# Approximate values from a learned model for known or invented materials (not calculations)

ML-r2SCAN+rVV10 gives Na2CeBiSe4 [P2/m] an isotopically pure average lattice thermal conductivity at 300 K (r2SCAN, BTE) of 1.83 W/m-K. ML-r2SCAN with HSE06's shift predicts that amorphous TiO2–Ta2O5 (77.3 mol% TiO2, 22.7 mol% Ta2O5) (remark: a learned potential made the glass; this method failed a lab check) has a predicted optical band gap (Tauc) of 4.16 eV.